Estimates for ideal, clean interfaces

Ti2AlC(0001) [P63/mmc]/Ac2O3(01-11) [P-3m1] stack
functional: ML-predicted r2SCAN+rVV10
remark: this method failed a lab check: work of separation
work of separation: 1.64 J/m²

Ir(111) on Nb2O5(111) (B-type pentoxide structure)
functional: ML-predicted r2SCAN+rVV10
remark: this method failed a lab check: a work of adhesion's change between two substrates
work of separation: 1.36 J/m²